# Learned estimates of DFT results (not first-principles results)

When interstitial Ag in BaCaSi [Pnma] is calculated with an ML model of the study of a defect (r2SCAN, against HSE06's band edges) (remark: further charges may be stable), the defect's formation energy in mid-gap, under the growth that favours it is 0.93 eV.

When Y2O2S [P-3m1, No. 164] is calculated with ML-DFT-r2SCAN, the hole mass is 1.12 m_e.

We ran ML-r2SCAN+rVV10 with HSE06 band edges on a film of PdCoO2(01-12) [R-3m] on BP(110) [F-43m] (remark: this method failed a lab check) and found that its electron barrier is 1.12 eV.

When Li3GeSe3 [P21/c, No. 14] is calculated with ML-r2SCANh, the static permittivity is 9.6.

When Zn7AlOF15 [Pmm2, No. 25] is calculated with ML-r2SCAN+rVV10, the shear modulus is 39.5 GPa.

We ran ML-DFT-r2SCAN on DyAuZn [P-62m] and found that its plasma frequency is 4.14 eV.

We ran ML-DFT-HSE06 on Au2PdTe6 [C2/m, No. 12] and found that its predicted band gap is 0.00 eV.

We ran ML-r2SCAN+rVV10 on the (100) facet of Cr2V4Se9 [P212121, No. 19] and found that its work function is 5.20 eV.

When La(111) on TiO2-ended BaTiO3(001) (cubic perovskite structure) is calculated with ML-r2SCAN+rVV10 with HSE06 band edges, the electron barrier is -0.15 eV.

When a Cd(0001) coating on WSi-terminated W5Si3-structured W5Si3(110) is calculated with ML-r2SCAN+rVV10 (remark: this method failed a lab check), the work of separation is 2.27 J/m².

When interstitial H in Ga4Sn3O12 [P-1] is calculated with an ML model of the study of a defect (r2SCAN, against HSE06's band edges) (remark: further charges may be stable), the defect's formation energy in mid-gap, under the growth that favours it is -0.69 eV.

When the germanium–manganese anti-site defect pair in Mn2Ge3 [I4/mmm, No. 139] (charge: 0) is calculated with ML-DFT-r2SCAN, the energy to exchange two nearby atoms is 1.61 eV.

We ran an ML model of a dielectric-dependent hybrid with spin–orbit coupling on the β-Ga1.75In0.25O3/β-AlGaO3 interface, strained to β-Al1.5In0.25Ga0.25O3 (001) (remark: this method failed a lab check) and found that its electron barrier from the first layer into the second is 1.17 eV.

We ran ML-r2SCAN+rVV10 with HSE06 band edges on Im-3m Nb(110) on R-3m B(01-12) (remark: this method failed a lab check) and found that its electron barrier is 1.13 eV.

When BeFe/amorphous HfSiO4 is calculated with ML-DFT-r2SCAN (remark: a learned potential made the glass; this method failed a lab check), the effective work function is 4.07 eV.

When BaNdAl3O7 [Cmm2] is calculated with ML-DFT-r2SCAN, the electronic permittivity by r2SCAN is 3.13.

We ran ML-r2SCAN, quasi-harmonic to first order on Zr3Zn [Pm-3m] and found that its mean linear thermal expansion at 300 K by r2SCAN is 8.4 10⁻⁶/K.

We ran ML-DFT-HSE06 on La2Ag2Ti3O10 [Cmce, No. 64] and found that its energy of formation is -2.80 eV per atom.

When Sr8GaN2 [C2/m, No. 12] is calculated with ML-r2SCAN+rVV10, the shear modulus is 9.0 GPa.

When the (10-11) facet of RbMgH3 [R-3m, No. 166] (from the bulk band edges) is calculated with ML-DFT-HSE06, the ionization potential is 4.36 eV.

We ran ML-DFT-HSE06 on the (10-10) surface of Ba3CdNb2O9 [P-3m1] (from the bulk band edges) and found that its ionization potential is 6.04 eV.

We ran ML-DFT-r2SCAN on Os3S8 [R-3, No. 148] and found that its plasma frequency is 1.93 eV.

We ran ML-r2SCAN+rVV10 with HSE06 band edges on GeTe(11-20) [R3m] on a La2Si2O7(011) [P21/c] substrate and found that its valence offset (film less substrate) is 2.49 eV.

When NaScI4 [Pbcn] is calculated with ML-r2SCAN+rVV10 (remark: without LO-TO splitting), the top optical phonon is 245 cm⁻¹.